Machine-learning estimates, not calculations

formula  theory  work of separation [J/m²]
F-43m CuI(110) on I4/mcm SrS2(001)  surrogate r2SCAN+rVV10  0.62